# A fitted model's guesses for known or invented materials

Task: estimate the ML-r²SCAN result for Zr5GaSb3 (space group P63/mcm).
Answer: L* value 76.6

Task: estimate the ML-r²SCAN result for BaW2P2 (space group I4/mmm).
Answer: L* value 70.4

Q: What does ML-r²SCAN give for Ag6Ba2Al (space group C2/m)?
A: The L* value is 83.2.

Task: estimate the ML-r²SCAN result for Sc5Bi4Te (space group R-3m).
Answer: L* value 72.3

Q: What does ML-r²SCAN give for LaNbZnGa4CoRu (space group Cm)?
A: The L* value is 77.2.

Q: What does ML-r²SCAN give for SrScCuPt (space group P4mm)?
A: The L* value is 76.6.

Q: What does ML-r²SCAN give for La4Ge10Pt5Rh3 (space group P3)?
A: The L* value is 75.3.

Task: estimate the ML-r²SCAN result for Be2PdIrTe2 (space group Pmmm).
Answer: L* value 67.5